Neural-network predictions for possibly hypothetical materials (not calculations):

Within ML-HSE06 with spin–orbit coupling, the interface of AlP with InAsP (P content 81.25%) on GaAs(001) (remark: this method failed a lab check) is found to have a barrier height for holes going from the first layer to the second layer of -0.73 eV.

Within ML-HSE06 with spin–orbit coupling, GaAs0.625Sb0.375/In0.5Al0.125Ga0.375As on InP(001) (remark: this method failed a lab check) is found to have a barrier height for holes going from the first layer to the second layer of 0.42 eV.

Within ML-HSE06 with spin–orbit coupling, the interface of ZnCdSe (Zn content 31.25%) with Si₀.₃₄₃₇₅Ge₀.₅₆₂₅Sn₀.₀₉₃₇₅ on In₀.₈₇₅Ga₀.₁₂₅P(001) (remark: this method failed a lab check) is found to have a barrier height for holes going from the first layer to the second layer of -1.20 eV.

the interface of GaAsP (P content 6.25%) with AlGaAs (Al content 12.5%) on AlSb(001) was studied in ML-HSE06 with spin–orbit coupling (remark: this method failed a lab check), where its barrier height for holes going from the first layer to the second layer equals 0.06 eV.

the interface of InGaAs (In content 25%) with AlP on In₀.₁₈₇₅Al₀.₈₁₂₅P(110) was studied in ML-HSE06 with spin–orbit coupling (remark: this method failed a lab check), where its barrier height for holes going from the first layer to the second layer equals 1.33 eV.

Within ML-HSE06 with spin–orbit coupling, the interface of In₀.₆₂₅Ga₀.₃₇₅As₀.₁₈₇₅P₀.₈₁₂₅ with GaAs on InP(110) (remark: this method failed a lab check) is found to have a barrier height for holes going from the first layer to the second layer of -0.39 eV.

Within ML-HSE06 with spin–orbit coupling, Al0.9375Ga0.0625As/CdTe on Al0.9375Ga0.0625As(001) (remark: this method failed a lab check) is found to have a barrier height for holes going from the first layer to the second layer of -0.98 eV.

the interface of SiGe (Ge content 34.375%) with Ge on Si(001) was studied in ML-HSE06 with spin–orbit coupling (remark: this method failed a lab check), where its barrier height for holes going from the first layer to the second layer equals -0.70 eV.

the interface of SiGe (Ge content 71.875%) with CdMgS (Cd content 25%) on In₀.₄₂₅Ga₀.₅₇₅As(001) was studied in ML-HSE06 with spin–orbit coupling (remark: this method failed a lab check), where its barrier height for holes going from the first layer to the second layer equals 2.37 eV.

Within ML-HSE06 with spin–orbit coupling, In0.1875Al0.8125As0.625P0.375/AlP on Zn0.625Mg0.375Se(001) (remark: this method failed a lab check) is found to have a barrier height for holes going from the first layer to the second layer of 0.27 eV.

Within ML-HSE06 with spin–orbit coupling, InAs/In0.6875Al0.0625Ga0.25As0.75Sb0.25 on GaSb(001) (remark: this method failed a lab check) is found to have a barrier height for holes going from the first layer to the second layer of -0.21 eV.

the interface of GaSb with GaAsSb (Sb content 37.5%) on InP(001) was studied in ML-HSE06 with spin–orbit coupling (remark: this method failed a lab check), where its barrier height for holes going from the first layer to the second layer equals 0.48 eV.

Within ML-HSE06 with spin–orbit coupling, In0.75Al0.25P/In0.0625Ga0.9375As on AlSb(001) (remark: this method failed a lab check) is found to have a barrier height for holes going from the first layer to the second layer of -0.57 eV.

Within ML-HSE06 with spin–orbit coupling, the interface of GaAs with CdMgSe (Cd content 31.25%) on GaAs(001) (remark: this method failed a lab check) is found to have a barrier height for holes going from the first layer to the second layer of 1.32 eV.

the interface of InAlP (In content 25%) with In₀.₀₆₂₅Al₀.₃₁₂₅Ga₀.₆₂₅P on AlAs₀.₅P₀.₅(001) was studied in ML-HSE06 with spin–orbit coupling (remark: this method failed a lab check), where its barrier height for holes going from the first layer to the second layer equals -0.31 eV.

the interface of CdS with AlAsSb (Sb content 68.75%) on InP(001) was studied in ML-HSE06 with spin–orbit coupling (remark: this method failed a lab check), where its barrier height for holes going from the first layer to the second layer equals -1.71 eV.

Within ML-HSE06 with spin–orbit coupling, the interface of GaAsSb (Sb content 31.25%) with ZnCdSe (Zn content 93.75%) on InP(110) (remark: this method failed a lab check) is found to have a barrier height for holes going from the first layer to the second layer of 1.18 eV.

Within ML-HSE06 with spin–orbit coupling, the interface of In₀.₁₂₅Al₀.₇₅Ga₀.₁₂₅N with In₀.₀₆₂₅Al₀.₃₁₂₅Ga₀.₆₂₅N on GaN(0001) (remark: this method failed a lab check) is found to have a barrier height for holes going from the first layer to the second layer of -0.23 eV.

the interface of In₀.₆₂₅Al₀.₂₅Ga₀.₁₂₅As with In₀.₁₈₇₅Al₀.₈₁₂₅As₀.₇₅Sb₀.₂₅ on InAs₀.₃₁₂₅P₀.₆₈₇₅(001) was studied in ML-HSE06 with spin–orbit coupling (remark: this method failed a lab check), where its barrier height for holes going from the first layer to the second layer equals -0.03 eV.

Within ML-HSE06 with spin–orbit coupling, the interface of InAs with MgSe on InP(001) (remark: this method failed a lab check) is found to have a barrier height for holes going from the first layer to the second layer of 1.93 eV.

Within ML-HSE06 with spin–orbit coupling, the interface of In₀.₄₃₇₅Al₀.₅₆₂₅As₀.₇₅Sb₀.₂₅ with In₀.₁₈₇₅Al₀.₀₆₂₅Ga₀.₇₅As on InAs₀.₇₅P₀.₂₅(110) (remark: this method failed a lab check) is found to have a barrier height for holes going from the first layer to the second layer of -0.15 eV.

Within ML-HSE06 with spin–orbit coupling, Al0.375Ga0.625N/ZnO on GaN(0001) (remark: this method failed a lab check) is found to have a barrier height for holes going from the first layer to the second layer of -0.34 eV.

the interface of ZnCdSe (Zn content 6.25%) with In₀.₆₂₅Ga₀.₃₇₅As₀.₆₂₅Sb₀.₃₇₅ on InP(001) was studied in ML-HSE06 with spin–orbit coupling (remark: this method failed a lab check), where its barrier height for holes going from the first layer to the second layer equals -1.24 eV.

the interface of AlGaSb (Al content 31.25%) with InAsP (P content 93.75%) on InAs₀.₆₂₅Sb₀.₃₇₅(001) was studied in ML-HSE06 with spin–orbit coupling (remark: this method failed a lab check), where its barrier height for holes going from the first layer to the second layer equals 0.55 eV.